Estimated by a model fitted to DFT

1. boron arsenide (110)/strontium yttrium oxide (001): ML-r2SCAN+rVV10 work of separation (WoS) 1.55 J/m²
2. beryllium(0001)/hafnium oxide (101) (tetragonal zirconia structure) stack: ML-r2SCAN+rVV10 (remark: this method failed a lab check: a work of adhesion's change between two substrates) interfacial cleavage energy 1.19 J/m²